# Approximate values from a learned model for possibly hypothetical materials

ML-r²SCAN gives AlPd₉Zn₂ intermetallic (P4/mmm) an imaginary dielectric function ε_2 (interband only) at 0.75 eV of 45.3. ML-r²SCAN predicts that Mg₆Cr₆Pd₈W₂₁ intermetallic (C222₁) has an imaginary dielectric function ε_2 (interband only) at 0.75 eV of 54. ML-r²SCAN predicts that AgNi₂Fe₂AlY₂ (P3̄m1) has an imaginary dielectric function ε_2 (interband only) at 0.75 eV of 51. ML-r²SCAN gives Rh₆Pt₄Hg₂Zn₁₀Mg₃ (I4mm) an imaginary dielectric function ε_2 (interband only) at 0.75 eV of 43.1. ML-r²SCAN predicts that calcium iridium palladium arsenide (Ca₃Ir₂Pd₂As₄) (P3̄m1) has an imaginary dielectric function ε_2 (interband only) at 0.75 eV of 20.2. ML-r²SCAN gives Al₃Zn₁₆CuRu₄ intermetallic (P1) an imaginary dielectric function ε_2 (interband only) at 0.75 eV of 39.6. ML-r2SCAN+rVV10 gives Mg₄AgSn₂Sb₂Rh₃ (P1) an imaginary dielectric function ε_2 (interband only) at 0.75 eV of 39.3. ML-r²SCAN gives promethium indium germanide (PmIn₂Ge₂) (I4/mmm) an imaginary dielectric function ε_2 (interband only) at 0.75 eV of 50.1. ML-r²SCAN predicts that magnesium ruthenium germanide (Mg₄Ru₇Ge₆) (Im3̄m) has an imaginary dielectric function ε_2 (interband only) at 0.75 eV of 43.9. ML-r²SCAN predicts that HfMg₂Zr₃Rh₁₈ intermetallic (P4/mmm) has an imaginary dielectric function ε_2 (interband only) at 0.75 eV of 62. ML-r²SCAN gives CoNi₂Sn₄ intermetallic (R3̄m) an imaginary dielectric function ε_2 (interband only) at 0.75 eV of 38.4. ML-r²SCAN gives IrMn3Ni2 (C2/m) an imaginary dielectric function ε_2 (interband only) at 0.75 eV of 49.9. ML-r²SCAN predicts that Pd3CuZn2 (Cmmm) has an imaginary dielectric function ε_2 (interband only) at 0.75 eV of 24.8. ML-r²SCAN gives Sc₄Si₂Zn₅ (P2/m) an imaginary dielectric function ε_2 (interband only) at 0.75 eV of 42.3. ML-r2SCAN+rVV10 gives calcium titanium oxide (CaTi₈O₁₆) (P3̄m1) an imaginary dielectric function ε_2 (interband only) at 0.75 eV of 3.30. ML-r2SCAN+rVV10 predicts that PdPtLa4 (P21/c) has an imaginary dielectric function ε_2 (interband only) at 0.75 eV of 50.3.